Output of a DFT surrogate for known or invented materials

ML-r²SCAN gives Ir5Cu5TiLa (#11) a predicted energy gap of 0.00 eV.

ML-r2SCAN+rVV10 with HSE06 band edges predicts that Fm-3m NiSi2(111) on Fm-3m CaF2(111), fit 3 (remark: this method failed a lab check) has an E_c − E_F at the interface of 2.79 eV.

ML-r2SCAN with HSE06 band edges gives TaGe2 on top of 4H-SiC(000-1) (remark: this method failed a lab check) an E_c − E_F at the interface of 1.82 eV.

ML-HSE06 with spin–orbit coupling predicts that an In0.25Al0.75P0.4375Sb0.5625/Zn0.3125Cd0.6875S0.4375Se0.5625 heterostructure, pseudomorphic on AlSb(001) (remark: this method failed a lab check) has a conduction band offset ΔE_c (positive if lower in In0.25Al0.75P0.4375Sb0.5625) of -0.66 eV.

ML-r²SCAN gives Ba21SrCu13Au (P-1) a ħω_p of 1.46 eV.

ML-r²SCAN gives the (1 0 0) facet of Cu5Pd2 (#65) a vacuum work function of 4.72 eV.

ML-r2SCAN+rVV10 gives amorphous Zn79Sc21 oxide (remark: a learned potential made the glass) a density ρ of 5.13 g/cm³.

ML-r²SCAN predicts that HfYN2 (#129) has a shear modulus of 149 GPa.

ML-r²SCAN predicts that Ga3ScMg3Si2 (#189) has a shear modulus of 32.3 GPa.

ML-r²SCAN predicts that the (1 0 -2) facet of Cu15In4Al6Gd5 (#10) has a surface energy per unit area of 1.39 J/m^2.

ML-r²SCAN predicts that the oxygen–lanthanum anti-site defect pair in SnLa2O5 (#62) (charge: 0) has a ΔE for site exchange of a nearby atom pair of 8.46 eV.

ML-r²SCAN predicts that Mg2Si4B3Rh6 (#137) has a shear modulus of 79 GPa.

ML-r²SCAN predicts that the (1 0 -1) facet of IrNiGe2 (#11) has a vacuum work function of 4.71 eV.

ML-r²SCAN predicts that Ta with Os in solid solution (600 K) has a free energy of solute segregation to grain boundaries of -0.37 eV.

ML-r²SCAN predicts that the (001) surface of Zn2V2O7 (C2/c) (from the bulk band edges) has an ionization potential (IP) of 7.26 eV.

ML-r2SCAN+rVV10 gives a-HfTeZrOx (Hf:Te:Zr = 41:40:19) (remark: a learned potential made the glass) an elastic modulus of 82 GPa.

ML-HSEsol gives InCuTeS (#9) a low-frequency dielectric constant of 11.7.

ML-r2SCAN+rVV10 gives single-layer BiOI supported on Zn(10-10) an unrelaxed interfacial cleavage energy of 0.30 J/m^2.

ML-HSE predicts that C9H17B10NO (P-1) has an ε_∞ of 2.81.

ML-r²SCAN gives LiGaGeO4 (Imma) (temperature: 300) an isotopically pure average lattice thermal conductivity at 300 K (r2SCAN, BTE) of 18.8 W m⁻¹ K⁻¹.

ML-r²SCAN predicts that WPd/HfSiO4 (remark: a learned potential made the glass) has a work of separation with slabs frozen at the interface geometry of 0.80 J/m^2.

ML-r²SCAN gives Ag3GdSe3 (#148) (temperature: 300 K) a k_L (no isotope scattering) of 0.53 W m⁻¹ K⁻¹.

ML-r²SCAN predicts that ZnGe (Pnma) has an average linear thermal expansion coefficient at 300 K of 17.0 10⁻⁶/K.

ML-r²SCAN gives MoPtMgO6 (#5) an average linear thermal expansion coefficient at 300 K of 7.5 10⁻⁶/K.